Neural-network predictions for materials that may not exist (not first-principles results).

We ran ML-r2SCAN+rVV10 on SiNbCaON glass (28.5 at.% Si, 7.1 at.% Nb, 4 at.% Ca, 23.6 at.% O and 36.8 at.% N) (remark: a learned potential made the glass) and found that its energy of formation ΔEf is -1.81 eV/atom.
We ran ML-r2SCAN+rVV10 on amorphous Ga77Se23 oxide (remark: a learned potential made the glass) and found that its energy of formation ΔEf is -1.83 eV/atom.
We ran ML-r2SCAN+rVV10 on amorphous Ti77Al19B4 oxide (remark: a learned potential made the glass) and found that its energy of formation ΔEf is -3.25 eV/atom.
We ran ML-r2SCAN+rVV10 on Si0.436C0.287N0.277:H glass (6 at.% H, 2.497 g/cm3) (remark: a learned potential made the glass) and found that its energy of formation ΔEf is -0.29 eV/atom.
We ran ML-r2SCAN+rVV10 on amorphous B61As39 at 2.375 g/cm³ (remark: a learned potential made the glass) and found that its energy of formation ΔEf is 0.23 eV/atom.
When silicon calcium oxide glass (Ca/(Si+Ca) = 0.27) is calculated with ML-r2SCAN+rVV10 (remark: a learned potential made the glass), the energy of formation ΔEf is -3.09 eV/atom.
We ran ML-r2SCAN+rVV10 on tantalum germanium niobium lanthanum oxide glass (Ge/(Ta+Ge+Nb+La) = 0.43, Nb/(Ta+Ge+Nb+La) = 0.06, La/(Ta+Ge+Nb+La) = 0.05) (remark: a learned potential made the glass) and found that its energy of formation ΔEf is -2.53 eV/atom.
When Te-La-S glass (34 at.% La and 26 at.% S, balance Te) is calculated with ML-r2SCAN+rVV10 (remark: a learned potential made the glass), the energy of formation ΔEf is -1.44 eV/atom.
We ran ML-r2SCAN+rVV10 on amorphous Te73Mg16Ag11 oxide (remark: a learned potential made the glass) and found that its energy of formation ΔEf is -1.27 eV/atom.
When amorphous Si83P10Al7 oxide is calculated with ML-r2SCAN+rVV10 (remark: a learned potential made the glass), the energy of formation ΔEf is -2.90 eV/atom.
We ran ML-r²SCAN on Y-P-Ni glass (23 at.% P and 5 at.% Ni, balance Y) (remark: a learned potential made the glass) and found that its energy of formation ΔEf is -0.68 eV/atom.
We ran ML-r2SCAN+rVV10 on Ge-Se-In glass (42 at.% Se and 16 at.% In, balance Ge) (remark: a learned potential made the glass) and found that its energy of formation ΔEf is -0.19 eV/atom.
When SiB0.149 glass is calculated with ML-r²SCAN (remark: a learned potential made the glass), the energy of formation ΔEf is 0.27 eV/atom.
We ran ML-r²SCAN on amorphous Fe72P13W8Ba7 (remark: a learned potential made the glass) and found that its energy of formation ΔEf is 0.03 eV/atom.
When W-Na glass (42 at.% Na, balance W) is calculated with ML-r²SCAN (remark: a learned potential made the glass), the energy of formation ΔEf is 0.48 eV/atom.
We ran ML-r2SCAN+rVV10 on Se-Ga-Ti glass (22 at.% Ga and 14 at.% Ti, balance Se) (remark: a learned potential made the glass) and found that its energy of formation ΔEf is -0.73 eV/atom.
We ran ML-r2SCAN+rVV10 on amorphous Si68Hf32 oxide (remark: a learned potential made the glass) and found that its energy of formation ΔEf is -3.16 eV/atom.
We ran ML-r2SCAN+rVV10 on Se-Al-Te glass (24 at.% Al and 10 at.% Te, balance Se) (remark: a learned potential made the glass) and found that its energy of formation ΔEf is -0.44 eV/atom.
We ran ML-r2SCAN+rVV10 on Ge-S-Te glass (36 at.% S and 12 at.% Te, balance Ge) (remark: a learned potential made the glass) and found that its energy of formation ΔEf is -0.08 eV/atom.
We ran ML-r²SCAN on B-Co-Fe-Nb glass (30 at.% Co, 17 at.% Fe and 10 at.% Nb, balance B) (remark: a learned potential made the glass) and found that its energy of formation ΔEf is -0.11 eV/atom.
We ran ML-r2SCAN+rVV10 on amorphous B71Si29 oxide (remark: a learned potential made the glass) and found that its energy of formation ΔEf is -2.66 eV/atom.
We ran ML-r2SCAN+rVV10 on La-Y-Al-O glass (cation ratio La:Y:Al = 81:11:8) (remark: a learned potential made the glass) and found that its energy of formation ΔEf is -3.66 eV/atom.
We ran ML-r2SCAN+rVV10 on Bi-Te-As glass (33 at.% Te and 8 at.% As, balance Bi) (remark: a learned potential made the glass) and found that its energy of formation ΔEf is -0.03 eV/atom.
We ran ML-r2SCAN+rVV10 on amorphous C93B2N5 at 3.233 g/cm³ (remark: a learned potential made the glass) and found that its energy of formation ΔEf is 0.55 eV/atom.
When amorphous C97P3 oxide is calculated with ML-r2SCAN+rVV10 (remark: a learned potential made the glass), the energy of formation ΔEf is -2.07 eV/atom.
When Te-Ge-Se glass (35 at.% Ge and 6 at.% Se, balance Te) is calculated with ML-r2SCAN+rVV10 (remark: a learned potential made the glass), the energy of formation ΔEf is 0.04 eV/atom.
When indium zinc magnesium oxide glass (Zn/(In+Zn+Mg) = 0.42, Mg/(In+Zn+Mg) = 0.06) is calculated with ML-r2SCAN+rVV10 (remark: a learned potential made the glass), the energy of formation ΔEf is -1.74 eV/atom.
When amorphous Ga22Te78 is calculated with ML-r2SCAN+rVV10 (remark: a learned potential made the glass), the energy of formation ΔEf is -0.10 eV/atom.
When aluminum magnesium silicon oxide glass (Mg/(Al+Mg+Si) = 0.15, Si/(Al+Mg+Si) = 0.1) is calculated with ML-r2SCAN+rVV10 (remark: a learned potential made the glass), the energy of formation ΔEf is -3.16 eV/atom.
We ran ML-r2SCAN+rVV10 on silicon aluminum lutetium lanthanum oxide glass (Al/(Si+Al+Lu+La) = 0.24, Lu/(Si+Al+Lu+La) = 0.23, La/(Si+Al+Lu+La) = 0.15) (remark: a learned potential made the glass) and found that its energy of formation ΔEf is -3.35 eV/atom.
When silicon aluminum calcium oxide glass (Al/(Si+Al+Ca) = 0.15, Ca/(Si+Al+Ca) = 0.11) is calculated with ML-r2SCAN+rVV10 (remark: a learned potential made the glass), the energy of formation ΔEf is -3.05 eV/atom.
We ran ML-r2SCAN+rVV10 on B-Hf glass (45 at.% Hf, balance B, 2.467 g/cm3) (remark: a learned potential made the glass) and found that its energy of formation ΔEf is -0.43 eV/atom.